Surrogate-model predictions

When P63/mmc Nb2GaC(0001) on Fm-3m CeO2(110) is calculated with surrogate r2SCAN+rVV10 (remark: this method failed a lab check: work of separation), the interface separation energy is 2.9 J/m².
We ran surrogate r2SCAN+rVV10 on R-3m Y2C(10-14) on C2/m CuAl(11-2) and found that its interface separation energy is 2.4 J/m².
We ran surrogate r2SCAN+rVV10 on I4/mmm Ba3In2O6(001) on I41/amd TbPO4(110) and found that its interface separation energy is 0.8 J/m².
When trigonal Mg3Sb2 (01-11) with a tetragonal MgF2 (101) overlayer is calculated with surrogate r2SCAN+rVV10, the interface separation energy is 0.2 J/m².
We ran surrogate r2SCAN+rVV10 on Ir (001) on Ti-terminated Mn5Si3-structured Ti5Si3 (10−11) (remark: this method has passed no lab check, and failed one on pairs that react) and found that its work of interfacial separation per unit area is 6 J/m².
We ran surrogate r2SCAN+rVV10 on tetragonal Ca4As2O (001) with a monoclinic TiS3 (001) overlayer and found that its interface separation energy is 0.5 J/m².
When rhombohedral RbTmS2 (0001) with a hexagonal close-packed Os (0001) overlayer is calculated with surrogate r2SCAN+rVV10 (remark: this method failed a lab check: work of separation), the interface separation energy is 0.4 J/m².
When tetragonal NbTe4 (111) with a MgCu2-type HfMo2 (111) overlayer is calculated with surrogate r2SCAN+rVV10, the interface separation energy is 3.2 J/m².
We ran surrogate r2SCAN+rVV10 on tetragonal YB4 (100) with a face-centered cubic Al (110) overlayer and found that its interface separation energy is 2.5 J/m².
We ran surrogate r2SCAN+rVV10 on I4/mcm Mo5Ge3(100) on Fm-3m Rb2SnCl6(100) (remark: this method failed a lab check: work of separation) and found that its interface separation energy is 0.6 J/m².
We ran surrogate r2SCAN+rVV10 on Fm-3m LaH2(111) on P-62m CaAgP(0001) (remark: this method failed a lab check: work of separation) and found that its interface separation energy is 0.8 J/m².
We ran surrogate r2SCAN+rVV10 on P6/mmm TaB2(10-12) on Pm-3m YAg(110) and found that its interface separation energy is 3.4 J/m².